Predictions of a model fitted to DFT for known or invented materials (not simulated directly)

BiPbRbCl$_{6}$ [P312] / ML-r2SCAN+rVV10 / electron band mass: 1.0 mₑ
B2MgGeO6 [P21/c], temperature: 300 / ML-DFT (r2SCAN) / mean κ$_{lat}$ at 300 K with no phonon–isotope scattering (r2SCAN phonon BTE): 16 W m⁻¹ K⁻¹
K$_{3}$Po$_{2}$S [P$\bar{6}$2m] / ML-hybrid DFT (HSE06) / predicted bandgap: 0.1 eV
SnNa$_{2}$K$_{3}$P$_{3}$ [Cmce], (001) facet, from the bulk band edges / ML-r2SCAN+rVV10 / valence band maximum below the vacuum level: 2.8 eV
amorphous Al–As–Se–S (10 at.% Al, 6 at.% As, 78 at.% Se and 6 at.% S) / ML-r2SCAN+D3 (remark: a learned potential made the glass) / predicted electronic gap not counting tail states: 1.5 eV
amorphous Si-Al-B-O-N (cation ratio Si:Al:B = 71:18:11, N/(N+O) = 0.05) / ML-r2SCAN+rVV10 (remark: a learned potential made the glass) / formation energy relative to the pure elements: -2.8 eV/atom
nickel monoaluminide (110) bonded to Al-terminated aluminum diboride (0001) (aluminium diboride structure) / ML-r2SCAN+rVV10 (remark: this method failed a lab check) / work of interfacial separation per unit area: 2.7 J/m2
SnGaMg [I4/mmm] / ML-DFT (r2SCAN) / shear modulus of elasticity: 15 GPa
Mn9Al6Cr6Re4 [P-3m1] / ML-DFT (r2SCAN) / room-temperature resistivity: 91 uOhm cm
neodymium oxide (01$\bar{1}$1) grown on zinc oxide (11$\bar{2}$0) / ML-r2SCAN+rVV10 (remark: this method failed a lab check) / interface separation energy: 1.6 J/m2
YLuAlGaN4 [Pmc21], Ga vacancy / ML-r2SCAN with HSE06 band edges (remark: further charges may be stable) / (0/−) thermodynamic transition level above the valence band edge: 1.2 eV
AgRbF$_{3}$ [Pm$\bar{3}$m], (310) facet / ML-DFT (r2SCAN) / surface energy: 0.5 J/m2
a-SiO$_{2}$/(Sr,Al)O$_{x}$/a-HfO$_{2}$ (Sr:Al = 75:25 in the interlayer) / ML-DFT (r2SCAN) (remark: a learned potential made the glass; this method failed a lab check; the HfO2 is largely crystalline) / ΔV$_{T}$: -0.89 V
ScCuLi$_{2}$O$_{4}$ [I$\bar{4}$m2] / ML-GW (G0W0 from r2SCAN) / predicted bandgap: 1.3 eV
NbGa$_{3}$ on aluminum phosphide (001) / ML-DFT (r2SCAN) / interface energy E$_{int}$: 1.2 J/m2
In0.25Ga0.75Sb/In0.0625Al0.9375As0.875Sb0.125 on In0.6875Ga0.3125P(001) / ML-HSE06 with spin–orbit coupling (remark: this method failed a lab check) / ΔE$_{c}$ (In$_{0.0625}$Al$_{0.9375}$As$_{0.875}$Sb$_{0.125}$ relative to In$_{0.25}$Ga$_{0.75}$Sb): 0.1 eV
PbSc$_{2}$C MAX phase, (10$\bar{1}$2) facet / an ML model of the study of adsorption in HSE06 (starting from r2SCAN+rVV10's structures) / energy of adsorption of CO from the Heyd–Scuseria–Ernzerhof (HSE06) functional: -1.9 eV
Be6SiC4 [P-4m2], (110) surface / ML-DFT (r2SCAN) / valence band maximum below the vacuum level: 4.2 eV
Co$_{5}$Ti$_{3}$B$_{2}$ [P4/mbm] / ML-DFT (r2SCAN) / shear modulus of elasticity: 134 GPa
Co$_{4}$TbTe$_{4}$ [P4$_{2}$/n] / ML-DFT (r2SCAN) / incompressibility: 51 GPa
crystalline Re on amorphous SiO2 / ML-DFT (r2SCAN) (remark: a learned potential made the glass) / W$_{sep}$ (unrelaxed): 1.1 J/m2
HgPd [P4/mmm], (211) facet / ML-DFT (r2SCAN) / WF: 4.5 eV
Zr3Sn3GeO11 [P-1], (101) surface / ML-DFT (r2SCAN) / valence band maximum below the vacuum level: 5.5 eV
SrAg$_{5}$(10$\bar{1}$0) grown on gallium arsenide (110), fit 2 / ML-r2SCAN+rVV10 (remark: this method failed a lab check) / interface separation energy: 1.2 J/m2
β-AlIn0.25Ga0.75O3/β-Al1.25In0.25Ga0.5O3 on β-Al2O3(010) / an ML model of a dielectric-dependent hybrid with spin–orbit coupling (remark: this method failed a lab check) / ΔE$_{v}$ (β-AlIn$_{0.25}$Ga$_{0.75}$O$_{3}$ relative to β-Al$_{1.25}$In$_{0.25}$Ga$_{0.5}$O$_{3}$): 0.1 eV
IrSe [R-3m], (01-12) surface / ML-RPBE / ΔE$_{ads}$(OH) at the RPBE level: 0.7 eV
MnFe$_{2}$Ge [P4/mmm], V$_{Ge}$ migration, path: the easiest / ML-r2SCAN on a learned potential's paths / migration energy: 1.0 eV
In$_{0.375}$Al$_{0.625}$P$_{0.9375}$Sb$_{0.0625}$–indium phosphide heterointerface on ZnTe(001) / ML-HSE06 with spin–orbit coupling (remark: this method failed a lab check) / ΔE$_{v}$ (In$_{0.375}$Al$_{0.625}$P$_{0.9375}$Sb$_{0.0625}$ relative to InP): 0.1 eV
Ni$_{9}$Cu$_{2}$Co$_{6}$Fe$_{3}$As$_{10}$ [P$\bar{1}$] / ML-DFT (r2SCAN) / ΔE$_{f}$: -0.2 eV/atom
NaCd2AlF8 [Cmmm], (110) surface / ML-DFT (r2SCAN) / surface energy: 0.5 J/m2
Cd4SeS3 [P-43m] / ML-DFT (r2SCAN) / hole effective mass m$_{p}$*: 0.9 mₑ
SnCaLi$_{2}$F$_{8}$ [I$\bar{4}$] / ML-r2SCAN+U / predicted bandgap: 5.9 eV